Formula & Symmetry & Method & Predicted energy band gap [eV] \\
\hline
monoclinic HfTl$_2$I$_4$Cl$_2$ & C2/m, #12 & ML-hybrid DFT (HSE06) & 3.0 \\
LaAl2SiBiO8 & P-1 & ML-DFT (PBEsol) & 3.7 \\